Machine-learning estimates, not calculations

| Compound | System | Theory | Result |
|---|---|---|---|
| cubic In2O3 | zinc at the indium position neighboring sodium at the indium position | ML-estimated HSE06 | binding energy (positive if they attract) (Na_In(-1) + Zn_In(0) → Na_In–Zn_In(-1)) 1.12 eV |
| gallium nitride (GaN) | yttrium at the gallium position neighboring scandium at the gallium position | ML-estimated HSE06 | binding energy (positive if they attract) (between neutral defects) 0 eV |